Estimated by a model fitted to DFT

Calculations on a single P atom replacing Si and interstitial Li on neighbouring sites in α-quartz SiO2 with surrogate HSE06 (remark: shallow levels aren't counted) yield a ε(0/-2) measured down from the conduction band edge of 0.19 eV. With ML-estimated HSE06, we obtain for a complex of the V_O defect and the F_i defect at nearest-neighbour separation in cubic In2O3 a binding energy (positive if they attract) (v_O(+2) + F_i(0) → v_O–F_i(+2)) of 0.67 eV. Calculations on Ge on Zr's site next to interstitial Cu in monoclinic ZrO2 with surrogate HSE06 yield a fixed-charge binding energy for Ge_Zr(-2) + Cu_i(+1) → Ge_Zr–Cu_i(-1) of 1.06 eV. Calculations on substitutional Te on the O site with one Ni atom in an interstitial position as its nearest neighbour in ferroelectric orthorhombic HfO2 with ML-HSE06 (remark: shallow levels aren't counted) yield a transition level below conduction band (-2/-4) of 0.22 eV. With ML-predicted r2SCAN, we obtain for Pt migration by the interstitial mechanism in LaAlO3 [R-3c] (rhombohedral, charge +1) a kinetic barrier to long-range diffusion of 1.87 eV. With ML-estimated HSE06, we obtain for Mn at an interstitial site immediately neighbouring Ge at a site normally held by Ga in wurtzite GaN a binding energy (positive if they attract) (between neutral defects) of 0.14 eV. With ML-HSE06, we obtain for the Ag_C-La_C pair in 4H-SiC a fixed-charge binding energy for Ag_C(+1) + La_C(+2) → Ag_C–La_C(+3) of 1.48 eV. With estimated r2SCAN, we obtain for P atom at an interstitial site in charge state +1 in Al2O3 (θ-phase) a migration energy of 0.71 eV. With ML-HSE06, we obtain for an extra Li atom between lattice sites as a nearest neighbour of the O monovacancy in β-Ga2O3 a charge-conserving binding energy for v_O(0) + Li_i(+1) → v_O–Li_i(+1) of 0.17 eV. With ML-HSE06, we obtain for the Fe_i defect as a nearest neighbour of one Hf atom in place of a host Ga atom in CuAu-I ordered InGaAs2 (an ordered alloy) a E_B (neutral) of 0.15 eV. Calculations on a complex of a Ga_N substitution and Sc on the Si site in sinoite (Si2N2O) with ML-HSE06 yield an energy lowering upon pairing, Ga_N(-2) + Sc_Si(-1) → Ga_N–Sc_Si(-3) of -1.12 eV. With ML-predicted HSE06, we obtain for the F_Sb-Si_Ga complex in cubic GaSb (remark: shallow levels aren't counted) a E(+3/+1) − E_VBM of 0 eV. With ML-estimated HSE06, we obtain for Sb occupying one Ge site in the first coordination shell of one S atom in place of a host O atom in rutile GeO2 a binding energy (positive if they attract) (S_O(0) + Sb_Ge(+1) → S_O–Sb_Ge(+1)) of -0.05 eV. With surrogate HSE06, we obtain for one B atom in place of a host Hf atom paired with Mg at a site normally held by Hf at nearest-neighbour distance in Hf0.5Zr0.5O2 in hafnia's polar orthorhombic form, with Hf and Zr in alternate (001) planes a binding energy (positive if they attract) (B_Hf(0) + Mg_Hf(0) → B_Hf–Mg_Hf(0)) of 1.63 eV. Calculations on substitutional Ge on the Ti site adjacent to Nb substituting for Ti in anatase TiO2 with ML-HSE06 yield a binding energy in the neutral charge state of 0.02 eV. Calculations on N substituting for O beside substitutional Li on the Y sublattice in bixbyite Y2O3 with surrogate HSE06 (remark: shallow levels aren't counted) yield a 0/-2 thermodynamic level (from VBM) of 2.76 eV. With surrogate r2SCAN, we obtain for Re substituting Si and migrating via a Si vacancy carrying total charge -1 in Si [Fd-3m] (diamond-cubic) a migration barrier of 2.1 eV. Calculations on Sc on the Al site next to a Li_i interstitial in wurtzite AlN [P63mc] with ML-HSE06 yield a Fermi-level-dependent binding energy at the valence band's top of 0.18 eV. With estimated r2SCAN, we obtain for S migration by the vacancy mechanism in SnO [P4/nmm] (tetragonal, on O's site, paired with a vacancy of O, charge +2) a diffusion barrier of 1.48 eV. With ML-estimated HSE06, we obtain for B on N's site next to Lu on B's site in bulk hexagonal BN a fixed-charge binding energy (q = +4) of 3.55 eV. With surrogate HSE06, we obtain for C on S's site next to K on Zn's site in zinc-blende ZnS a binding energy for C_S(-1) + K_Zn(-1) → C_S–K_Zn(-2) of 0.17 eV. Calculations on substitutional Hf on the Zn site with K at an interstitial site as its nearest neighbour in wurtzite ZnO with surrogate HSE06 yield a Fermi-level-dependent binding energy at mid-gap of -0.94 eV. Calculations on the +2 state of mobile interstitial S in zinc-blende InP with ML-r2SCAN yield a long-range migration barrier of 1.34 eV. With ML-estimated HSE06, we obtain for Sn on C's site next to interstitial Fe in C [Fd-3m] a binding energy (Fermi level at the conduction band's bottom) of 1.16 eV.